# Estimates from a network trained on simulations for materials that may not exist (not calculations)

a-(ZrO2)0.512(Al2O3)0.22(PbO)0.268
functional: ML-r²SCAN
remark: a learned potential made the glass
static dielectric constant: 17.8

a-(SiO2)0.58(ZnO)0.26(SnO2)0.16
functional: ML-r²SCAN
remark: a learned potential made the glass
static dielectric constant: 6.90

a-(SnO2)0.52(MgO)0.36(ZnO)0.12
functional: ML-r²SCAN
remark: a learned potential made the glass
static dielectric constant: 13.4

amorphous Zr58La25Y17 oxide
functional: ML-r²SCAN
remark: a learned potential made the glass
static dielectric constant: 23.4

amorphous Hf92Fe8 oxide
functional: ML-r²SCAN
remark: a learned potential made the glass
static dielectric constant: 19.2

a-(HfO2)0.606(PbO)0.33(Al2O3)0.064
functional: ML-r²SCAN
remark: a learned potential made the glass
static dielectric constant: 19.3

a-Zr20Se80 (at.%)
functional: ML-r²SCAN
remark: a learned potential made the glass
static dielectric constant: 13.9

a-(ZrO2)0.57(ZnO)0.43
functional: ML-r²SCAN
remark: a learned potential made the glass
static dielectric constant: 20.6

amorphous Ag oxynitride with 49% N
functional: ML-r²SCAN
remark: a learned potential made the glass
static dielectric constant: 19.5

a-(Bi2O3)0.326(PbO)0.611(Ta2O5)0.062
functional: ML-r²SCAN
remark: a learned potential made the glass
static dielectric constant: 22.2

a-(Al2O3)0.57(La2O3)0.43
functional: ML-r²SCAN
remark: a learned potential made the glass
static dielectric constant: 15.8

amorphous In55Na18P15B12 oxide
functional: ML-r²SCAN
remark: a learned potential made the glass
static dielectric constant: 11.3

a-(Y2O3)0.689(La2O3)0.252(CaO)0.058
functional: ML-r²SCAN
remark: a learned potential made the glass
static dielectric constant: 20.0

a-(B2O3)0.449(SnO2)0.391(ZnO)0.159
functional: ML-r²SCAN
remark: a learned potential made the glass
static dielectric constant: 7.7

amorphous Ta93Sc7 oxide
functional: ML-r²SCAN
remark: a learned potential made the glass
static dielectric constant: 18.9

a-(Ta2O5)0.471(WO3)0.529
functional: ML-r²SCAN
remark: a learned potential made the glass
static dielectric constant: 16.1

a-(SiO2)0.675(Al2O3)0.183(ZnO)0.142
functional: ML-r²SCAN
remark: a learned potential made the glass
static dielectric constant: 5.63

a-Ag20Ge15Te65
functional: ML-r²SCAN
remark: a learned potential made the glass
static dielectric constant: 32.4

a-(WO3)0.883(La2O3)0.117
functional: ML-r²SCAN
remark: a learned potential made the glass
static dielectric constant: 11.4

a-(Ga2O3)0.592(GeO2)0.333(In2O3)0.075
functional: ML-r²SCAN
remark: a learned potential made the glass
static dielectric constant: 11.1

a-(La2O3)0.379(SiO2)0.331(TeO2)0.29
functional: ML-r²SCAN
remark: a learned potential made the glass
static dielectric constant: 17.3

a-(La2O3)0.57(K2O)0.29(P2O5)0.14
functional: ML-r²SCAN
remark: a learned potential made the glass
static dielectric constant: 17.6

a-Ge12Te20S68
functional: ML-r²SCAN
remark: a learned potential made the glass
static dielectric constant: 9.4

a-In31Zn28Te41
functional: ML-r²SCAN
remark: a learned potential made the glass
static dielectric constant: 22.3

amorphous Sn72C28 oxide
functional: ML-r²SCAN
remark: a learned potential made the glass
static dielectric constant: 12.5

amorphous Ta55Mo45 oxide
functional: ML-r²SCAN
remark: a learned potential made the glass
static dielectric constant: 17.0

a-(HfO2)0.773(Al2O3)0.117(Ta2O5)0.11
functional: ML-r²SCAN
remark: a learned potential made the glass
static dielectric constant: 17.3

a-(SnO2)0.417(SiO2)0.257(MgO)0.257(In2O3)0.07
functional: ML-r²SCAN
remark: a learned potential made the glass
static dielectric constant: 11.2

a-(Al2O3)0.235(HfO2)0.395(SiO2)0.296(MgO)0.074
functional: ML-r²SCAN
remark: a learned potential made the glass
static dielectric constant: 10.2

a-Hf0.83Zr0.17O1.797N0.135
functional: ML-r²SCAN
remark: a learned potential made the glass
static dielectric constant: 21.0

a-Al0.53Hf0.4Si0.07O0.694N0.694
functional: ML-r²SCAN
remark: a learned potential made the glass
static dielectric constant: 15.1

a-(In2O3)0.667(SnO2)0.2(WO3)0.133
functional: ML-r²SCAN
remark: a learned potential made the glass
static dielectric constant: 16.9